Machine-learning estimates, not calculations

monoclinic Ba2TiO4 (001) on top of cubic NaCl (100)
functional: estimated r2SCAN+rVV10
work of separation: 0.56 J/m²

cubic NiAl (110) on top of cubic BaO (100)
functional: estimated r2SCAN+rVV10
remark: this method failed a lab check: work of separation
work of separation: 0.98 J/m²

cubic Xe (111) on top of cubic TmNiSb (110)
functional: estimated r2SCAN+rVV10
work of separation: 0.3 J/m²

cubic Cu (100) on top of cubic NbRh3 (100)
functional: estimated r2SCAN+rVV10
work of separation: 3.82 J/m²

P6/mmm ZrB2(10-11) on Fm-3m Fe3Al(100)
functional: estimated r2SCAN+rVV10
work of separation: 5.04 J/m²

hexagonal MgB2 (10-10) on top of orthorhombic SrSn (111)
functional: estimated r2SCAN+rVV10
work of separation: 1.98 J/m²

cubic Sr3SnO (100) on top of cubic Cu (111)
functional: estimated r2SCAN+rVV10
work of separation: 1.72 J/m²

tetragonal Dy2O2Te (102) on top of rhombohedral KLuS2 (10-11)
functional: estimated r2SCAN+rVV10
work of separation: 0.61 J/m²

ZnWO4 (010) (wolframite structure) covered by Au (111)
functional: estimated r2SCAN+rVV10
remark: this method failed a lab check: a work of adhesion's change between two substrates
work of separation: 0.54 J/m²

orthorhombic TiSi (110) on top of tetragonal MnF2 (110)
functional: estimated r2SCAN+rVV10
remark: this method failed a lab check: work of separation
work of separation: 1.1 J/m²

Cu3Au(111) on TiSi-ended Ti5Si3(0001) (Mn5Si3 structure)
functional: estimated r2SCAN+rVV10
remark: this method has passed no lab check, and failed one on pairs that react
work of separation: 2.84 J/m²

Pnma Pt2Ge3(001) on I4/mcm Zr2Si(101)
functional: estimated r2SCAN+rVV10
work of separation: 3.14 J/m²

cubic Cu (111) on top of hexagonal Tl (10-10)
functional: estimated r2SCAN+rVV10
work of separation: 1.74 J/m²

hexagonal Er (10-11) on top of tetragonal NbGa3 (101)
functional: estimated r2SCAN+rVV10
work of separation: 3.15 J/m²

hexagonal PdTe (10-11) on top of hexagonal TaSi2 (10-11)
functional: estimated r2SCAN+rVV10
work of separation: 2.15 J/m²

W (110) [Im-3m] on top of cubic LaMg (100)
functional: estimated r2SCAN+rVV10
work of separation: 2.73 J/m²

monoclinic Ta2Te3 (20-1) on top of orthorhombic Pd7Se4 (100)
functional: estimated r2SCAN+rVV10
work of separation: 1.04 J/m²

cubic TaC (100) on top of cubic YSe (100)
functional: estimated r2SCAN+rVV10
work of separation: 1.3 J/m²

tetragonal Nb3Si2 (110) on top of tetragonal W5Si3 (101)
functional: estimated r2SCAN+rVV10
work of separation: 5.08 J/m²

hexagonal Os (10-10) on top of rhombohedral RbDyO2 (10-11)
functional: estimated r2SCAN+rVV10
remark: this method failed a lab check: work of separation
work of separation: 1.28 J/m²

Fddd TiSi2(010) on P42/mnm MoO2(101)
functional: estimated r2SCAN+rVV10
work of separation: 2.37 J/m²

Ibam SiSe2(010) on I4/mmm Ba2ZrO4(001)
functional: estimated r2SCAN+rVV10
work of separation: 0.26 J/m²

P4/mmm FePt(101) on Fm-3m SrTe(100)
functional: estimated r2SCAN+rVV10
remark: this method failed a lab check: work of separation
work of separation: 1.2 J/m²

I4/mmm Na2HgO2(001) on Ia-3 In2O3(100)
functional: estimated r2SCAN+rVV10
work of separation: 0.5 J/m²

cubic Co2FeAl (110) on top of tetragonal BaZrN2 (001)
functional: estimated r2SCAN+rVV10
remark: this method failed a lab check: work of separation
work of separation: 1.04 J/m²

monoclinic Hf2Te (100) on top of orthorhombic Pd3Te2 (021)
functional: estimated r2SCAN+rVV10
work of separation: 1.98 J/m²

cubic Co2FeAl (111) on top of cubic PbTe (111)
functional: estimated r2SCAN+rVV10
remark: this method failed a lab check: work of separation
work of separation: 2.2 J/m²

tetragonal TiAlN2 (001) [rock salt (100)] on top of tetragonal TiH2 (112)
functional: estimated r2SCAN+rVV10
work of separation: 2.29 J/m²

cubic TiC (100) on top of trigonal CaMg2As2 (0001)
functional: estimated r2SCAN+rVV10
remark: this method failed a lab check: work of separation
work of separation: 1.12 J/m²

Fm-3m CsH(100) on R-3m Sb2Te3(0001)
functional: estimated r2SCAN+rVV10
work of separation: 0.26 J/m²

Fm-3m YB12(110) on Pnma HfSi(001)
functional: estimated r2SCAN+rVV10
work of separation: 2.9 J/m²

NiSi2 (111) (fluorite structure) covered by Zr (0001)
functional: estimated r2SCAN+rVV10
remark: this method has passed no lab check, and failed one on pairs that react
work of separation: 3.66 J/m²